{"formula": "Ra2CaMoO6", "sg": "R-3", "xc": "ML-r2SCAN+U", "ΔE_f [eV atom⁻¹]": -2.89}